These calculated values have been blurred a little, so none is exact.

The value we adopt for the approximate DFT (r2SCAN) change in the band offsets of GaP relative to Si of Pb in place of Si at the interface of GaP on Si(001) (0.84×10¹⁴ per cm²) is 0.0 eV.
The predicted change in the band offsets of GaP relative to Si for substitutional C on the Si site at the GaP/Si(001) interface (1.69×10¹⁴ cm⁻²), using approximate hybrid DFT (HSE06), is 0.03 eV.
The approximate DFT (r2SCAN) functional places the change in the band offsets of Si0.75Ge0.25 relative to Si for O as an interstitial at the interface of Si0.75Ge0.25 on Si(110) (1.19×10¹⁴ per cm²) (remark: the alloy is an ordered stand-in) at 0.0 eV.
For manganese sitting on aluminum or gallium sites where the AlN layer meets the underlying GaN(0001) (2.85×10¹⁴ cm⁻²) (remark: a nearly equal site gives another shift), the change in the band offsets of AlN relative to GaN at the approximate hybrid DFT (HSE06) level of theory is -0.24 eV.
The approximate hybrid DFT (HSE06) functional places the change in the band offsets of In0.5Al0.5As relative to InP for B in place of Al or In at the interface of In0.5Al0.5As on InP(001) (1.43×10¹⁴ per cm²) at about -0.02 eV.
The short answer is that the approximate DFT (r2SCAN) change in the band offsets of In0.5Ga0.5As relative to InP for boron sitting on gallium or indium sites where the In0.5Ga0.5As layer meets the underlying InP(001) (0.72×10¹⁴ cm⁻²) is 0.01 eV.
With the approximate hybrid DFT (HSE06) functional, the change in the band offsets of Ge relative to Si0.25Ge0.75 for Sn substituting for Ge or Si at the interface of Ge grown on Si0.25Ge0.75(001) (1.59×10¹⁴ cm⁻²) (remark: the alloy is an ordered stand-in) works out to -0.01 eV.
The approximate DFT (r2SCAN) change in the band offsets of InAs relative to GaSb for the InAs/GaSb(001) heterojunction with an interfacial N_Sb defect (1.33×10¹⁴ cm⁻²) is about 0.10 eV.
The short answer is that the approximate hybrid DFT (HSE06) change in the band offsets of Si0.5Ge0.5 relative to Si for substitutional C on Ge or Si sites at the Si0.5Ge0.5/Si(110) interface (1.19×10¹⁴ cm⁻²) (remark: the alloy is an ordered stand-in) is about 0.0 eV.
Approximate DFT (r2SCAN) predicts the change in the band offsets of Si0.5Ge0.5 relative to Ge for Pb substituting for Ge or Si at the interface between Si0.5Ge0.5 and the Ge(001) substrate (0.78×10¹⁴ cm⁻²) (remark: the alloy is an ordered stand-in) to be 0.00 eV.
The approximate hybrid DFT (HSE06) value of the change in the band offsets of In0.5Ga0.5P relative to GaAs for H as an interstitial at the interface of In0.5Ga0.5P on GaAs(001) (1.56×10¹⁴ per cm²) is 0.02 eV.
Approximate hybrid DFT (HSE06) puts the change in the band offsets of GaP relative to Si for substitutional Sn on the Si site at the GaP/Si(001) interface (1.69×10¹⁴ cm⁻²) at 0.02 eV.
Note that the approximate hybrid DFT (HSE06) change in the band offsets of Al0.25Ga0.75As relative to GaAs for the Al0.25Ga0.75As/GaAs(001) heterojunction with an interfacial Bi_As defect (1.56×10¹⁴ cm⁻²) is 0.01 eV.
Turning to C in place of Ge or Si at the interface of Ge on Si0.25Ge0.75(001) (1.59×10¹⁴ per cm²) (remark: the alloy is an ordered stand-in), the approximate DFT (r2SCAN) change in the band offsets of Ge relative to Si0.25Ge0.75 amounts to 0.0 eV.
Question: For substitutional S on the Ge site at the GaAs/Ge(001) interface (0.78×10¹⁴ cm⁻²), what is the change in the band offsets of GaAs relative to Ge in approximate DFT (r2SCAN)? Answer: 0.20 eV.
For the change in the band offsets of Si0.75Ge0.25 relative to Si of Pb in place of Ge or Si at the interface of Si0.75Ge0.25 on Si(001) (1.69×10¹⁴ per cm²) (remark: the alloy is an ordered stand-in), approximate hybrid DFT (HSE06) yields about 0.0 eV.
Property: change in the band offsets of Ge relative to Si0.25Ge0.75; system: Sn substituting for Ge or Si at the interface of Ge grown on Si0.25Ge0.75(001) (0.79×10¹⁴ cm⁻²) (remark: the alloy is an ordered stand-in); approximate DFT (r2SCAN) value: about 0.01 eV.
